Rough figures, taken from calculations and perturbed at random

S_{C}-F_{i} in 4H-SiC was studied in approximate DFT-HSE06, where its E_bind for (S_{C}–F_{i})^{+1} formed from S_{C}^{+2} + F_{i}^{-1} (> 0 is attractive) equals 1.35 eV.
W on Hf's site next to interstitial H in monoclinic HfO2 (P21/c) was studied in approximate DFT-HSE06 (remark: some electrons of W_Hf–H_i(-2) may be the host's own), where its E_bind for (W_{Hf}–H_{i})^{-2} formed from W_{Hf}^{-1} + H_{i}^{-1} (> 0 is attractive) equals 0.34 eV.